Values estimated by a neural network for materials that may not exist (not calculations)

PrTaS (space group Pnma) / ML-r2SCAN (remark: without LO-TO splitting) / ω$_{max}$(Γ): 307 cm-1
monoclinic LaAl$_{3}$O$_{6}$ (space group C2/c) / ML-r²SCANh (remark: without LO-TO splitting) / ω$_{max}$(Γ): 933 cm-1
orthorhombic Cs$_{24}$Cl$_{7}$O$_{8}$F (space group Pnma) / ML-r²SCAN+rVV10 (remark: without LO-TO splitting) / ω$_{max}$(Γ): 361 cm-1
monoclinic CuMn$_{2}$O$_{5}$ (space group Cc) / ML-r²SCAN+U (remark: without LO-TO splitting) / ω$_{max}$(Γ): 718 cm-1
monoclinic LiAl$_{3}$Si$_{2}$As$_{5}$P (space group P2) / ML-r²SCAN+rVV10 (remark: without LO-TO splitting) / ω$_{max}$(Γ): 471 cm-1
monoclinic BaVSi$_{2}$O$_{6}$ (space group C2/c) / ML-r²SCAN+U (remark: without LO-TO splitting) / ω$_{max}$(Γ): 1048 cm-1
orthorhombic Ba$_{4}$PtTi$_{2}$O$_{10}$ (space group Cmce) / ML-r2SCAN (remark: without LO-TO splitting) / ω$_{max}$(Γ): 802 cm-1
monoclinic calcium metaantimonate (space group C2/m) / ML-r2SCAN (remark: without LO-TO splitting) / ω$_{max}$(Γ): 697 cm-1
orthorhombic RbTiVF$_{6}$ (space group Imma) / ML-r²SCAN+U (remark: without LO-TO splitting) / ω$_{max}$(Γ): 560 cm-1
Tl3PaV2Se6 (space group C2/m) / ML-r²SCAN+rVV10 (remark: without LO-TO splitting) / ω$_{max}$(Γ): 228 cm-1
triclinic AgAu$_{7}$(SeO$_{3}$)$_{8}$ (space group P$\bar{1}$) / ML-r2SCAN (remark: without LO-TO splitting) / ω$_{max}$(Γ): 871 cm-1
triclinic Mg$_{5}$Pt$_{5}$Se$_{6}$O$_{9}$ (space group P$\bar{1}$) / ML-r²SCANh (remark: without LO-TO splitting) / ω$_{max}$(Γ): 638 cm-1
rhombohedral TeWO$_{6}$ (space group R$\bar{3}$) / ML-r²SCAN+U (remark: without LO-TO splitting) / ω$_{max}$(Γ): 966 cm-1
HgCdS2 (space group Pmn21) / ML-r²SCAN+rVV10 (remark: without LO-TO splitting) / ω$_{max}$(Γ): 300 cm-1
monoclinic BaV$_{6}$O$_{16}$ (space group Cm) / ML-PBEsol+U (remark: without LO-TO splitting) / ω$_{max}$(Γ): 1047 cm-1
SrCuAgGeS4 (space group P4mm) / ML-r²SCAN+rVV10 (remark: without LO-TO splitting) / ω$_{max}$(Γ): 404 cm-1